Ca3Rh7Zn2 (space group R-3m) was studied in ML-r2SCAN, where its lowest plasmon excitation energy equals 10 eV.
CaMg₄Ag₄ (space group I4/m) was studied in ML-r2SCAN, where its lowest plasmon excitation energy equals 8 eV.
Within ML-r2SCAN, ordered Ta₀.₅Nb₀.₅Ni₂Pt (space group I4/mmm) is found to have a lowest plasmon excitation energy of 15 eV.
Within ML-r2SCAN, Zr₆C₃S₂ (space group C2/m) is found to have a lowest plasmon excitation energy of 20 eV.
Y3Rh2Ag (space group P4/mmm) was studied in ML-r2SCAN, where its lowest plasmon excitation energy equals 11 eV.
Within ML-r2SCAN, ScPtCaAl (space group C2/m) is found to have a lowest plasmon excitation energy of 12 eV.
Within ML-r2SCAN, Ta₄C₂PSe (space group P6̄m2) is found to have a lowest plasmon excitation energy of 23 eV.
Sr₅Tl₁₄Sn₃Ge₃Pd₆ (space group Amm2) was studied in ML-r2SCAN, where its lowest plasmon excitation energy equals 11 eV.
KHf₂Te₃Se₃ (space group P6/mmm) was studied in ML-r2SCAN+rVV10, where its lowest plasmon excitation energy equals 2 eV.
Within ML-r2SCAN, Hf₄Ti₂SiMo₂W₂ (space group P4/mmm) is found to have a lowest plasmon excitation energy of 19 eV.
SrTi₅Mn₄Ga₂PdAu₃ (space group I4/mmm) was studied in ML-r2SCAN, where its lowest plasmon excitation energy equals 13 eV.
Within ML-r2SCAN, Y₃Pd₃Cu (space group Cmcm) is found to have a lowest plasmon excitation energy of 11 eV.
Within ML-r2SCAN, CsRh₄Ge₃ (space group P4/mmm) is found to have a lowest plasmon excitation energy of 13 eV.
Within ML-r2SCAN, TiAgZn4 (space group P4/mmm) is found to have a lowest plasmon excitation energy of 13 eV.
La₂AlIr₃P₄ (space group P4̄m2) was studied in ML-r2SCAN, where its lowest plasmon excitation energy equals 18 eV.
Within ML-r2SCAN+U, Bi2VO4 (space group P-1) is found to have a lowest plasmon excitation energy of 5 eV.
Within ML-r2SCAN, Hf₁₄GaCo₇Ir₉ (space group P4₂/nmc) is found to have a lowest plasmon excitation energy of 16 eV.
YZnGe2 (space group Cmcm) was studied in ML-r2SCAN, where its lowest plasmon excitation energy equals 15 eV.
Zr₆Pt₃Sn₂ (space group C2/m) was studied in ML-r2SCAN, where its lowest plasmon excitation energy equals 15 eV.
Within ML-r2SCAN, ordered Hf₄GaGeAs₁.₅P₀.₅ (space group P6̄m2) is found to have a lowest plasmon excitation energy of 19 eV.
Within ML-r2SCAN, Y₂IrZn₃ (space group Pmm2) is found to have a lowest plasmon excitation energy of 13 eV.
In₂₀BiS₃ (space group C2/m) was studied in ML-r2SCAN, where its lowest plasmon excitation energy equals 12 eV.
Within ML-r2SCAN, Nb₆C₅ (space group C2/m) is found to have a lowest plasmon excitation energy of 23 eV.
Ca₃Zn₂Nb (space group P3̄m1) was studied in ML-r2SCAN, where its lowest plasmon excitation energy equals 11 eV.
Pt5PbGe (space group P4/m) was studied in ML-r2SCAN, where its lowest plasmon excitation energy equals 19 eV.
Ru2Rh5Pt2 (space group P-1) was studied in ML-r2SCAN, where its lowest plasmon excitation energy equals 10 eV.
CoIn₂IrO₈ (space group P2/m) was studied in ML-r2SCAN+U, where its lowest plasmon excitation energy equals 5 eV.
Within ML-r2SCAN, Ca₃YGa₆Ag₂ (space group Amm2) is found to have a lowest plasmon excitation energy of 13 eV.
SiRhS₄ (space group P2/m) was studied in ML-r2SCAN+rVV10, where its lowest plasmon excitation energy equals 21 eV.
Within ML-r2SCAN+rVV10, CsHfBi (space group P4/nmm) is found to have a lowest plasmon excitation energy of 9 eV.
Within ML-r2SCAN, CaPd₂Ni (space group I4/mmm) is found to have a lowest plasmon excitation energy of 9 eV.
Ta₁₀Co₂As₉ (space group Cmmm) was studied in ML-r2SCAN, where its lowest plasmon excitation energy equals 21 eV.